A fitted model's guesses.

* LiY2TaN4 in Fmm2: ML-r²SCAN shifted to the HSE06 gap Δn at 589 nm 0.141
* ZrV(NbO4)2 in I4/m: ML-r²SCAN+U shifted to the HSE06 gap Δn at 589 nm 0.55
* BaY6O4(PO4)4 in P-1: ML-r²SCAN shifted to the HSE06 gap Δn at 589 nm 0.027
* LiBi(CO3)2 in R-3: ML-r²SCAN shifted to the HSE06 gap Δn at 589 nm 0.249
* K2ZnSe2 in P2_1/c: ML-r²SCAN shifted to the HSE06 gap Δn at 589 nm 0.071
* BeIn4P4S in P-1: ML-r²SCAN+rVV10 shifted to the HSE06 gap Δn at 589 nm 0.124
* Li8N2Te in I4_1md: ML-r²SCAN shifted to the HSE06 gap Δn at 589 nm 0.0196
* YGaSe2 in P21/m: ML-r²SCAN+rVV10 shifted to the HSE06 gap Δn at 589 nm 0.88
* niobium tetrafluoride in I4/mmm: ML-r²SCAN+U+rVV10 shifted to the HSE06 gap Δn at 589 nm 0.159
* KSb(IO3)3(OH) in P-1: ML-r²SCAN shifted to the HSE06 gap Δn at 589 nm 0.117
* LiMnMoO4F in C2/c: ML-r²SCAN shifted to the HSE06 gap Δn at 589 nm 0.073
* Tl3LaS3 in P21/m: ML-r²SCAN+rVV10 shifted to the HSE06 gap Δn at 589 nm 0.099
* Mg2AsNbS7 in P21: ML-r²SCAN shifted to the HSE06 gap Δn at 589 nm 0.39
* palladium(II) bromide in Pnnm: ML-r²SCAN+rVV10 shifted to the HSE06 gap Δn at 589 nm 0.95
* Ge4Br7ClF40 in Pc: ML-r²SCAN+rVV10 shifted to the HSE06 gap Δn at 589 nm 0.152
* Sb3O7F in Cm: ML-r²SCAN shifted to the HSE06 gap Δn at 589 nm 0.083
* Cd2As3BiO8 in Fddd: ML-r²SCAN+U shifted to the HSE06 gap Δn at 589 nm 0.059
* Sr8Ta2Ga4GeO21 in I4mm: ML-r²SCAN shifted to the HSE06 gap Δn at 589 nm 0.0158
* lanthanum vanadate in I4_1/amd: ML-r²SCAN shifted to the HSE06 gap Δn at 589 nm 0.180
* Li2VK2S6 in C2/m: ML-r²SCAN shifted to the HSE06 gap Δn at 589 nm 1.02
* In4Ti3O12 in P-1: ML-r²SCAN shifted to the HSE06 gap Δn at 589 nm 0.103
* Cs7Nb7Te2Se25 in C2: ML-r²SCAN+rVV10 shifted to the HSE06 gap Δn at 589 nm 0.51
* C16Cu8Cl2N6NiO4 in P-1: ML-r²SCAN+rVV10 shifted to the HSE06 gap Δn at 589 nm 0.78
* KBiP2S6 in P21: ML-r²SCAN+rVV10 shifted to the HSE06 gap Δn at 589 nm 0.095
* RbGa(CO3)2 in C2/c: ML-r²SCAN shifted to the HSE06 gap Δn at 589 nm 0.140
* HgICl in P3_221: ML-r²SCAN+rVV10 shifted to the HSE06 gap Δn at 589 nm 0.44
* AlHgH2SBr3Cl2 in Cmc2_1: ML-r²SCAN+rVV10 shifted to the HSE06 gap Δn at 589 nm 0.120
* Ca3(SO3)2Cl2 in C2: ML-r²SCAN shifted to the HSE06 gap Δn at 589 nm 0.094
* SrMgSF2 in P4mm: ML-r²SCAN shifted to the HSE06 gap Δn at 589 nm 0.082
* K3Bi2CeTe6 in P-3: ML-r²SCAN+rVV10 shifted to the HSE06 gap Δn at 589 nm 0.31
* HgC2S2O6F6 in C2/c: ML-r²SCAN+rVV10 shifted to the HSE06 gap Δn at 589 nm 0.085
* C9H25NOCaSi2 in P-1: ML-r²SCAN+rVV10 shifted to the HSE06 gap Δn at 589 nm 0.0206